orthorhombic Hf3Mo2N22Th3Zr9 in Cmc21 | ML-DFT-r2SCAN | estimated bandgap 0.00 eV
orthorhombic Au2O3Zr in Immm | ML-DFT-r2SCAN | estimated bandgap 0.04 eV
Cs2OsBr6 in Fm-3m | ML-r²SCAN+rVV10 | estimated bandgap 0.31 eV
monoclinic MgNiO6Y2 in P21/c | ML-r²SCAN+U | estimated bandgap 1.95 eV